{"formula": "amorphous Al0.94Ti0.06O0.554N0.651", "xc": "ML-r2SCAN+rVV10", "remark": "a learned potential made the glass", "formation energy per atom [eV per atom]": -2.2}
{"formula": "InAlO3(10-11) slab", "sg": "R-3", "case": "from the bulk band edges", "xc": "ML-DFT-HSE06", "ionization potential [eV]": 8.5}
{"formula": "monoclinic HfSe3 (001) covered by orthorhombic Y3TaO7 (100), coincidence cell 2", "xc": "ML-r2SCAN+rVV10", "remark": "this method failed a lab check", "work of separation W_sep [J/m^2]": 0.4}
{"formula": "Ba8Co4BiRu3O23", "sg": "Cmc2_1", "xc": "ML-r2SCAN+U", "electron effective mass m* [m_0]": 16}
{"formula": "C11H9CuBi2O6P", "sg": "P-1", "xc": "ML-r2SCAN+rVV10", "bulk elastic modulus [GPa]": 20}
{"formula": "amorphous W77Zr13Ta10", "xc": "ML-DFT-r2SCAN", "remark": "a learned potential made the glass", "density (d) [g/cc]": 16.0}
{"formula": "β-Ga1.25Al0.75O3/β-Al1.25In0.25Ga0.5O3 heterojunction grown on β-AlGaO3(001)", "xc": "an ML model of a dielectric-dependent hybrid with spin–orbit coupling", "remark": "this method failed a lab check", "valence-band offset (first layer minus the second layer) [eV]": 0.1}
{"formula": "U2RhIn8", "sg": "P4/mmm", "xc": "ML-DFT-r2SCAN", "plasma frequency [eV]": 3.1}
{"formula": "tetragonal LaOBr (001)/rhombohedral RbHoSe2 (0001) stack", "xc": "ML-r2SCAN+rVV10 with HSE06 band edges", "remark": "4f levels left out", "valence-band offset (film minus the substrate) [eV]": -4.7}
{"formula": "Cu3SbPRu3I12F12", "sg": "Im-3m", "xc": "ML-DFT-r2SCAN", "G-modulus [GPa]": 9}
{"formula": "MoSe2", "sg": "P6_3/mmc", "case": "Fe incorporated on the Mo sublattice (Fe_Mo)", "xc": "ML-r2SCAN+rVV10 with HSE06 band edges", "remark": "further charges may be stable", "charge-state transition level (1+/0) referenced to the VBM [eV]": 0.3}
{"formula": "Y2InO4Br", "sg": "Cmcm", "xc": "ML-DFT-HSE06", "estimated energy band gap [eV]": 4.6}